# ML estimates for known or invented materials

Within ML-DFT-r2SCAN, Ba2 Cu1 In1 S4 in P-4m2 is found to have an average lattice thermal conductivity κL at 300 K without isotope scattering (Boltzmann transport equation, r2SCAN) of 1.59 W m-1 K-1.

Within ML-DFT-r2SCAN, Sc4C3 in I-43d is found to have a direction-averaged coefficient of linear thermal expansion (CLTE) at 300 K of 8.9 ×10⁻⁶ K⁻¹.

a-Zn16Ge13.5W6.9O63.6 was studied in ML-DFT-r2SCAN (remark: a learned potential made the glass), where its zero-frequency dielectric constant equals 10.3.

Within ML-r²SCAN+rVV10, Co2 Np1 Sb5 Ti2 Zn2 in Cm is found to have an E_form of -0.38 eV/atom.

Within ML-r²SCAN+rVV10 with HSE06 band edges, YAlO3 (001) with a Hf (0001) overlayer is found to have a Schottky barrier height for electrons of 2.60 eV.

Within ML-r²SCAN with hybrid band edges, GaN covered by Ho0.8Nb0.2O1.7 (remark: a learned potential made the glass; this method failed a lab check; 4f levels left out) is found to have a CBO (Ho0.8Nb0.2O1.7 relative to GaN) of 1.29 eV.

Within ML-r²SCAN+rVV10, the (100) surface of O8H8Br2NiN2Se2 in C2/c (from the bulk band edges) is found to have an ionization potential (IP) of 6.38 eV.

Fe1 Hf2 Pt9(001) in P4/mmm was studied in ML-r²SCAN+rVV10, where its specific surface energy equals 2.54 J/m².

Within ML-r²SCAN+rVV10, B1 Cd1 Na1 Se3 in Cc is found to have an electron band mass of 0.56 m_0.

amorphous Hf96Nb4 oxide was studied in ML-r²SCAN with HSE06's shift (remark: a learned potential made the glass; this method failed a lab check), where its estimated E_Tauc equals 4.79 eV.

Within ML-r²SCAN+rVV10, Lu2MgSn2 in P4/mbm is found to have a shear elastic modulus of 47.2 GPa.

Ca2 Te3 in P-1 was studied in ML-r²SCAN+rVV10, where its E_form equals -1.45 eV/atom.